{"compound": "tetragonal CoPt (001) contact on β-BaCu₄S₃ (010)", "method": "ML-r2SCAN+rVV10 with HSE06 band edges", "remark": "this method failed a lab check", "electron barrier [eV]": 0.06}
{"compound": "Pna21 ZnSiN2(120) on P3121 AlPO4(0001)", "method": "ML-r2SCAN+rVV10", "remark": "this method failed a lab check", "work of separation [J/m²]": 2.53}
{"compound": "MoNi₃ contact on β-Ga₂O₃ (001)", "method": "ML-r2SCAN with HSE06 band edges", "remark": "this method failed a lab check", "electron barrier [eV]": 0.69}
{"compound": "PrLiO₂", "space_group": "I4₁/amd", "system": "absolute temperature 300 K", "method": "ML-r²SCAN", "isotopically pure lattice thermal conductivity [W/(m K)]": 3.6}
{"compound": "amorphous Ni74Ge21Al5 oxide", "method": "ML-r²SCAN", "remark": "a learned potential made the glass", "static dielectric constant": 11.0}
{"compound": "K contact on BAs (110)", "method": "ML-r²SCAN", "interface energy [J/m²]": 0.11}
{"compound": "tetragonal WSi₂ (110)/orthorhombic MoO₃ (100), coincidence cell 2", "method": "ML-r2SCAN+rVV10", "remark": "this method failed a lab check", "work of separation [J/m²]": 1.31}
{"compound": "NbZr₂ScC₄", "space_group": "P2/m", "system": "(101̄) facet", "method": "ML-GGA-PBEsol", "surface energy [J/m2]": 1.73}
{"compound": "glassy Sb₅₅Ge₂₁Te₁₄Se₁₀", "method": "ML-r2SCAN+rVV10", "remark": "a learned potential made the glass", "density [g/cm³]": 5.82}
{"compound": "amorphous SiO2/HfO2 with an oxide layer of 75% Te and 25% Ta", "method": "ML-r²SCAN", "remark": "a learned potential made the glass; this method failed a lab check; the HfO2 is largely crystalline", "threshold shift [V]": -0.823}
{"compound": "HgMgAs₈", "space_group": "P2₁", "system": "(001) facet, from the bulk band edges", "method": "ML-r²SCAN", "ionization energy [eV]": 4.95}
{"compound": "cubic NbO (100)/tetragonal Nb₅Si₃ (100)", "method": "ML-r2SCAN+rVV10", "remark": "this method failed a lab check", "work of separation [J/m²]": 3.81}